README: all listed values are machine-learned estimates of what the stated method would give and should not be cited as calculations or measurements. Some random noise has been added.

Going by ML-r²SCAN, the interface segregation energy (lowest-energy interface site minus semiconductor bulk site) for the BaGe6 (relaxed from COD 4341768)/Si(110) interface with the In_Si substitutional defect (remark: an idealized interface) should be -2.1 eV.
Method: ML-HSE; property: binding energy of the complex (energy cost of separating the pair) for neutral pair from neutral constituents; structure: Cu on Si's site next to interstitial B in zinc-blende SiGe (F-43m, an ordered alloy); value: 2.1 eV.
Next is $\mathrm{Te_{O}}$–$\mathrm{La_{Mg}}$ in B1 MgO, where ML-HSE puts the binding energy (> 0 is attractive) for neutral defects at about -0.5 eV.
The ML-HSE data give the binding energy (positive if they attract) (between neutral defects) for a pair made of fluorine in an interstitial position and a vanadium substitutional on germanium in zinc-blende Si0.5Ge0.5 (modeled as an ordered alloy) as 1.9 eV.
Modelling interstitial sulfur at an interface site in the CaSi (CrB type)/SiGe(001) stack (remark: an idealized interface) with ML-r²SCAN, one finds that the interfacial segregation energy (energy at the preferred interface site, taking the semiconductor interior as zero) is -4.3 eV.
This section concerns an As–Co defect pair (As$_{Si}$–Co$_{Zr}$) in tetragonal ZrSiO$_4$ (I4$_1$/amd), whose binding energy of the complex for neutral defects (energy released on pairing) in ML-HSE is 5.1 eV.
The work of adhesion (energy per area to part the interface into relaxed surfaces, leaving the impurity where the energy is lower) obtained with ML-r²SCAN+rVV10 for the Pt(111)/rock salt-structured MgO(110) interface with 9.2 boron atoms per square nanometre (remark: this method failed a lab check: a work of adhesion's change between two substrates) is 3.1 J m⁻².
